Estimated by a model fitted to DFT

We ran ML-HSE on the zirconium-beryllium pair (Zr_Al–Be_Al) in alpha-Al2O3 (R-3c) (remark: shallow levels aren't counted) and found that its transition level ε(2−/−) measured from the VBM is 7.78 eV.
When the gallium-chlorine pair (Ga_Si–Cl_Si) in 4H-SiC is calculated with surrogate HSE, the Eb (positive means attraction) for Cl_Si[3+] + Ga_Si[−] -> (Cl_Si-Ga_Si)[2+] is 1.39 eV.
We ran ML-HSE on the vacancy-calcium pair (V_Zn–Ca_Zn) in ZnSe (remark: shallow levels aren't counted) and found that its transition level ε(2−/−) measured from the VBM is 0.76 eV.
We ran ML-estimated HSE on a complex of a vanadium interstitial and an oxygen monovacancy in ZnGaInO4 (P2/m) (ordered alloy) and found that its Eb (positive means attraction) for Fermi energy at the valence band edge is -1.22 eV.
We ran surrogate HSE on Ba on Ga's site next to interstitial K in wurtzite GaN (P63mc) and found that its Eb (positive means attraction) for Ba_Ga[−] + K_i[+] -> (Ba_Ga-K_i)[0] is 0.72 eV.
When interstitial carbon diffusion in GeO2 (P3_121) (α-quartz, doubly positive) is calculated with surrogate r²SCAN, the migration barrier is 1.19 eV.
When the manganese-lithium pair (Mn_i–Li_i) in Si is calculated with ML-predicted HSE (remark: shallow levels aren't counted), the transition level ε(0/+) measured from the VBM is 0.95 eV.
When the oxygen-chlorine pair (O_C–Cl_C) in cubic diamond (C) is calculated with ML-predicted HSE, the Eb (positive means attraction) for Cl_C[0] + O_C[0] -> (Cl_C-O_C)[0] is 6.05 eV.
When interstitial ruthenium diffusion in Al5Y3O12 (Ia-3d) (garnet, doubly positive) is calculated with ML-predicted HSE, the migration barrier is 1.31 eV.
We ran surrogate HSE on a vacancy of O next to interstitial Fe in bixbyite In2O3 (Ia-3) (remark: shallow levels aren't counted) and found that its transition level ε(2+/3+) measured from the VBM is 1.51 eV.
When Fe migration by the interstitial mechanism in ZrO2 (P21/c) (monoclinic, charge +1) is calculated with estimated r²SCAN, the migration barrier is 2.72 eV.
When the vacancy-yttrium pair (V_O–Y_Zn) in ZnO is calculated with ML-HSE, the Eb (positive means attraction) for Y_Zn[+] + V_O[0] -> (Y_Zn-V_O)[+] is -0.09 eV.